# Surrogate-model predictions for possibly hypothetical materials (not calculations)

ML-r2SCAN+rVV10 predicts that triclinic C13H10BrNO2 (P-1, No. 2) has a shear modulus of elasticity of 5.4 GPa.
ML-r2SCAN+rVV10 gives rhombohedral Sn3As2Te6 (R-3m, No. 166) a K_0 of 41.4 GPa.
ML-r2SCAN+rVV10 with HSE06 band edges predicts that the monoclinic niobium pentoxide (100)/hexagonal silicon nitride (11-20) heterointerface has a VBO (Nb2O5 − Si3N4) of -1.20 eV.
ML-r²SCAN predicts that orthorhombic Hf15Ti5BiN14 (C222, No. 21) has a shear modulus of elasticity of 129 GPa.
ML-HSE gives LaAl2N3 (P-3m1) a predicted energy gap of 1.39 eV.
ML-HSE06 + spin-orbit coupling gives an indium arsenide/In0.5625Al0.1875Ga0.25As heterostructure, strained to AlSb (110) (remark: this method failed a lab check) a CBO (In0.5625Al0.1875Ga0.25As − InAs) of 0.10 eV.
ML-r2SCAN with HSE06 band edges predicts that N incorporated on the O sublattice in orthorhombic CdZnO2 (Pna21, No. 33) (remark: further charges may be stable) has a (+1/0) donor level above the valence band of 0.65 eV.
ML-r²SCAN gives the ZrZn/diamond (001) contact an interfacial energy γ of 3.04 J/m².
an ML model of the study of adsorption in HSE06+D4 (starting from r2SCAN's structures) predicts that a (131)-oriented surface of orthorhombic NbInSi (Cmcm, No. 63) has a HSE06+D4 adsorption energy of oxygen of -1.27 eV.
ML-r2SCAN on a learned potential's paths predicts that migration of the Sr vacancy in rhombohedral SrLaAlHfO6 (R3, No. 146) (ion charge: 2, path: the easiest) has an E_m of 4.08 eV.
ML-r2SCAN with HSE06 band edges predicts that the Mo3Ga/gallium arsenide (001) contact (remark: this method failed a lab check) has an E_c − E_F at the interface of 0.65 eV.
ML-r²SCAN gives a (100)-oriented surface of monoclinic Nb4Sn8O7 (C2/c, No. 15) an electron work function of 4.19 eV.